Estimates for ideal, clean interfaces

Compound & Functional & Remark & Work of separation [J/m²] \\
\hline
V$_3$Si(111) [Pm$\bar{3}$n] on Pm(0001) [P6$_3$/mmc] & surrogate r²SCAN+rVV10 & - & 3.3 \\
Ta$_2$B(101) [I4/mcm] on ThS$_2$(001) [Pnma] & surrogate r²SCAN+rVV10 & this method failed a lab check: work of separation & 2.3 \\
C2/c BiVO4(11-1) on Fm-3m RbCl(100) & surrogate r²SCAN+rVV10 & - & 0.4 \\
ScAl$_3$(100) [Pm$\bar{3}$m] on NaF(100) [Fm$\bar{3}$m] & surrogate r²SCAN+rVV10 & this method failed a lab check: work of separation & 0.4 \\
Rb$_2$Te(111) [Fm$\bar{3}$m] on KCuO$_2$(010) [Cmcm] & surrogate r²SCAN+rVV10 & - & 0.5 \\
Fd-3m YRh2(110) on Pm-3m PdCu3(100) & surrogate r²SCAN+rVV10 & - & 3.2 \\
In(110) [I4/mmm] on NbP(103) [I4$_1$md] & surrogate r²SCAN+rVV10 & - & 1.5 \\
Pt(111) [Fm$\bar{3}$m] on NbGe$_2$(0001) [P6$_2$22] & surrogate r²SCAN+rVV10 & - & 4.7 \\